Machine-learning estimates for real and hypothetical materials

With ML-r²SCAN, we obtain for glassy Al0.58Y0.19Hf0.18Ti0.05O1.615 (remark: a learned potential made the glass) a static relative permittivity of 13.3. Calculations on glassy tantalum lanthanum aluminum oxynitride (La/(Ta+La+Al) = 0.33, Al/(Ta+La+Al) = 0.23, N/(N+O) = 0.11) with ML-r²SCAN (remark: a learned potential made the glass) yield a static relative permittivity of 19.3. Calculations on glassy Hf0.32Ge0.3W0.22Sn0.16O2.22 with ML-r²SCAN (remark: a learned potential made the glass) yield a static relative permittivity of 11.1. Calculations on amorphous Zr88Si7Ir5 oxide with ML-r²SCAN (remark: a learned potential made the glass) yield a static relative permittivity of 22.0. Calculations on amorphous Al62Hf38 oxynitride with 23% N with ML-r²SCAN (remark: a learned potential made the glass) yield a static relative permittivity of 13.8. Calculations on glassy silicon boron zirconium oxynitride (B/(Si+B+Zr) = 0.18, Zr/(Si+B+Zr) = 0.04, N/(N+O) = 0.39) with ML-r²SCAN (remark: a learned potential made the glass) yield a static relative permittivity of 5.65. Calculations on glassy B0.4In0.35Zn0.25O1.375 with ML-r²SCAN (remark: a learned potential made the glass) yield a static relative permittivity of 10.8. Calculations on glassy Si0.28S0.72 with ML-r²SCAN (remark: a learned potential made the glass) yield a static relative permittivity of 4.57. Calculations on glassy W0.61K0.39O2.025 with ML-r²SCAN (remark: a learned potential made the glass) yield a static relative permittivity of 8.9. With ML-r²SCAN, we obtain for glassy hafnium zirconium aluminum oxynitride (Zr/(Hf+Zr+Al) = 0.28, Al/(Hf+Zr+Al) = 0.23, N/(N+O) = 0.13) (remark: a learned potential made the glass) a static relative permittivity of 19.7. With ML-r²SCAN, we obtain for amorphous La56Ba25Hf19 oxynitride with 9% N (remark: a learned potential made the glass) a static relative permittivity of 21.8. Calculations on amorphous N54Si32K14 oxide with ML-r²SCAN (remark: a learned potential made the glass) yield a static relative permittivity of 6.13. Calculations on glassy B0.58Mg0.26Ge0.16O1.45 with ML-r²SCAN (remark: a learned potential made the glass) yield a static relative permittivity of 5.82. Calculations on amorphous Mg52Hf25Y23 oxide with ML-r²SCAN (remark: a learned potential made the glass) yield a static relative permittivity of 15.5. Calculations on amorphous Zr33Zn30Sn21Ga16 oxide with ML-r²SCAN (remark: a learned potential made the glass) yield a static relative permittivity of 16.8. Calculations on glassy Ge0.4Te0.09Se0.51 with ML-r²SCAN (remark: a learned potential made the glass) yield a static relative permittivity of 14.2. Calculations on glassy Si0.72P0.17Li0.11O1.92 with ML-r²SCAN (remark: a learned potential made the glass) yield a static relative permittivity of 4.33. Calculations on amorphous Ge30As33Te25Se12 with ML-r²SCAN (remark: a learned potential made the glass) yield a static relative permittivity of 19.1. Calculations on glassy Hf0.8P0.2O2.1 with ML-r²SCAN (remark: a learned potential made the glass) yield a static relative permittivity of 14.3. With ML-r²SCAN, we obtain for glassy silicon boron oxynitride (B/(Si+B) = 0.41, N/(N+O) = 0.38) (remark: a learned potential made the glass) a static relative permittivity of 4.77. Calculations on glassy Zn0.49Ga0.32Al0.19O1.255 with ML-r²SCAN (remark: a learned potential made the glass) yield a static relative permittivity of 11.2. Calculations on amorphous Zn71Ti21Hf8 oxynitride with 8% N with ML-r²SCAN (remark: a learned potential made the glass) yield a static relative permittivity of 17.3. With ML-r²SCAN, we obtain for amorphous Hf55C28Si17 oxide (remark: a learned potential made the glass) a static relative permittivity of 11.1. Calculations on glassy Zn0.51Sn0.49O1.49 with ML-r²SCAN (remark: a learned potential made the glass) yield a static relative permittivity of 14.6.